Learned estimates of DFT results for known or invented materials (not calculations)

crystal; space group; theory; birefringence at long wavelengths
BaGdV3Co4B6O19; Cmc21; ML-r2SCAN+U shifted to the HSE06 gap; 0.041
SrCuScS3; P21/m; ML-r2SCAN shifted to the HSE06 gap; 0.134
La4Mg2GaRhO12; Cm; ML-r2SCAN shifted to the HSE06 gap; 0.262
Dy4Zn2GeSeO8; P-1; ML-r2SCAN shifted to the HSE06 gap; 0.123
MgNi2O3; P-3m1; ML-r2SCAN+U shifted to the HSE06 gap; 0.0056
NaSr2IO6; R-3; ML-r2SCAN shifted to the HSE06 gap; 0.0100
Sr2AlSbSe5; Cmc21; ML-r2SCAN+rVV10 shifted to the HSE06 gap; 0.153
C9H18BrN; P-1; ML-r2SCAN+rVV10 shifted to the HSE06 gap; 0.044
C8H10BrPO; P-1; ML-r2SCAN+rVV10 shifted to the HSE06 gap; 0.188
Na3Sc3RhO8; Cmcm; ML-r2SCAN shifted to the HSE06 gap; 0.251
CsBe2AuF8; R-3; ML-r2SCAN+U shifted to the HSE06 gap; 0.0211
Sr6Y2Fe4O15; C2; ML-r2SCAN shifted to the HSE06 gap; 0.056
CsRbNaH3; P21/m; ML-r2SCAN+rVV10 shifted to the HSE06 gap; 0.0109
RbBO2; Cmcm; ML-r2SCAN shifted to the HSE06 gap; 0.064
ZnGa2SiN4; I-42m; ML-r2SCAN+rVV10 shifted to the HSE06 gap; 0.0106
Ba8Hf3ZrMn4S20; Cmc21; ML-r2SCAN+rVV10 shifted to the HSE06 gap; 0.065